Estimated by a model fitted to DFT

[surrogate HSE06] low quartz (silicon(IV) oxide), nearest-neighbor V(O)–Sn(Si) pair (remark: shallow levels aren't counted): transition level ε(0/-) measured from the VBM = 6.23 eV
[estimated HSE06] c-elemental silicon, nearest-neighbor Pd(Si)–P(Si) pair (remark: shallow levels aren't counted): transition level ε(0/-) measured from the VBM = 1.01 eV
[ML-estimated HSE06] β-gallium sesquioxide, nearest-neighbor N(i)–N(i) pair (remark: shallow levels aren't counted): transition level ε(0/2-) measured from the VBM = 3.53 eV
[ML-HSE06] wurtzite aluminium nitride, nearest-neighbor Si(N)–Ga(N) pair (remark: shallow levels aren't counted): transition level ε(2+/+) measured from the VBM = 1.68 eV
[estimated HSE06] theta-aluminum(III) oxide, nearest-neighbor Be(i)–Mg(Al) pair (remark: shallow levels aren't counted): transition level ε(+/-) measured from the VBM = 5.55 eV
[surrogate HSE06] ferroelectric orthorhombic hafnium(IV) oxide, nearest-neighbor N(O)–Hf(O) pair (remark: shallow levels aren't counted): transition level ε(-/2-) measured from the VBM = 5.16 eV
[ML-predicted HSE06] hafnon (hafnium(IV) silicate), nearest-neighbor Na(i)–V(O) pair (remark: shallow levels aren't counted): transition level ε(2-/3-) measured from the VBM = 6.73 eV
[ML-predicted HSE06] 4H-SiC [P63mc], O on Si's site next to interstitial K (remark: shallow levels aren't counted): transition level ε(2+/+) measured from the VBM = 0.55 eV
[ML-estimated HSE06] h-boron nitride, nearest-neighbor Sn(B)–As(N) pair (remark: shallow levels aren't counted): transition level ε(+/0) measured from the VBM = 3 eV
[estimated HSE06] baddeleyite (zirconium(IV) oxide), nearest-neighbor Lu(Zr)–Ca(Zr) pair (remark: shallow levels aren't counted): transition level ε(-/3-) measured from the VBM = 1.63 eV
[ML-predicted HSE06] cubic diamond (carbon), nearest-neighbor O(C)–Ga(C) pair (remark: shallow levels aren't counted): transition level ε(+/0) measured from the VBM = 1.22 eV
[ML-predicted HSE06] zircon-type ZrSiO4, nearest-neighbor Mg(Zr)–Be(Si) pair (remark: shallow levels aren't counted): transition level ε(0/-) measured from the VBM = 1.16 eV
[estimated HSE06] ceria (ceric oxide) [Fm-3m], nearest-neighbor V(Ce)–Li(Ce) pair (remark: shallow levels aren't counted): transition level ε(-/2-) measured from the VBM = 1.43 eV
[ML-estimated HSE06] ordered Hf0.5Zr0.5O2 [Pc], nearest-neighbor Se(O)–Ba(Zr) pair, compositionally ordered alloy (remark: shallow levels aren't counted): transition level ε(0/2-) measured from the VBM = 2.37 eV
[ML-HSE06] hexagonal lanthanum sesquioxide, nearest-neighbor Zr(La)–Sc(La) pair (remark: shallow levels aren't counted): transition level ε(2+/+) measured from the VBM = 0.48 eV
[surrogate HSE06] α-gallium mononitride, nearest-neighbor Be(i)–Na(Ga) pair (remark: shallow levels aren't counted): transition level ε(+/0) measured from the VBM = 0.41 eV